Al2BaSe2Te2 (space group Cccm), neutral missing Se atom, Se-rich growth conditions; ML-r2SCAN+rVV10; formation energy: 3.54 eV
Ca2CuP3Pt7 (space group I-4m2), neutral missing Cu atom, Cu-rich growth conditions; ML-r²SCAN; formation energy: 0.76 eV